The numbers that follow are not calculations or measurements: all are machine-learned estimates of what the specified method would give. Some random noise has been added.

Using ML-estimated DFT-HSE06, we find that the complex binding energy (energy cost of separating the pair) for neutral pair from neutral constituents for Te$_{\mathrm{O}}$–F$_{\mathrm{i}}$ in rutile SnO$_2$ (P4$_2$/mnm) is about 1.8 eV.
The ML-estimated DFT-HSE06 number for the Eb (neutral defects, > 0 is attractive) of interstitial N next to interstitial Ta in wurtzite ZnO (P63mc) is 4.6 eV.
Evaluating the minimum segregation energy (interface minus semiconductor interior, at the most favourable site) for an interstitial Ta atom at the junction of GdSi and Si (110) (remark: an idealized interface) with ML-estimated DFT-r2SCAN gives -3.21 eV.
With the ML-estimated r2SCAN+rVV10 functional, the relaxed work of separation (cost per unit area of detaching the film, with the impurity on the more favourable face) for TiN (001) on Nb2O5 (111) with B impurities at 1.3e15 cm⁻² between them (remark: this method failed a lab check: a work of adhesion's change between two substrates) works out to 1.18 J m⁻².
With exchange and correlation described by ML-estimated DFT-HSE06, the binding energy (positive if they attract) (between neutral defects) for a defect pair of a Sb dopant on an O site and a W dopant on a Be site in wurtzite beryllium oxide (P6_3mc) is about 5.48 eV.
The predicted best-site segregation energy for one N atom in an interstitial position located at the Si (110)/CaSi (CrB type) boundary (remark: an idealized interface), using ML-estimated DFT-r2SCAN, is -1.82 eV.
The ML-estimated DFT-r2SCAN prediction for the dopant segregation energy of an extra F atom between lattice sites at the interface of SiGe (110) with an overlayer of Mo3Ge (remark: an idealized interface) is about -0.68 eV.
ML-estimated DFT-r2SCAN | TaAl3 on Si (001) with the Ag_i defect at the interface (remark: an idealized interface) | dopant segregation energy (best interface site relative to the semiconductor interior, negative if the interface is preferred) | about -1.0 eV
